Machine-learning estimates, not calculations

surrogate r²SCAN+rVV10 run on tetragonal Cu₂HgSiTe₄(110) covered by monoclinic TaSb₂(201̄) (remark: this method failed a lab check: work of separation) finished: work of separation = 0.7 J/m²